Within ML-r²SCAN+rVV10 with HSE06 band edges, cubic Fe4N(100) on cubic BaO(100), fit 2 (remark: this method failed a lab check) is found to have a Schottky barrier height for holes of 2.7 eV.
Ba3LaBiO6 (R-3c) (T = 300 K) was studied in ML-r2SCAN, where its median phonon group velocity (heat-carrying modes) equals 2.1 km s⁻¹.